Machine-learning estimates for possibly hypothetical materials:

[ML-r2SCAN] SnAg3MgSr3 in I4/mmm, no. 139: estimated band gap = 0.00 eV
[ML-rev-vdW-DF2] As3PN4O16F4 in Cc, no. 9: estimated band gap = 2.61 eV
[ML-r2SCAN] Pd3Mg2P2 in C2/m, no. 12: estimated band gap = 0.00 eV
[ML-r2SCAN] PtAuSbO6 in P-31c: estimated band gap = 0.32 eV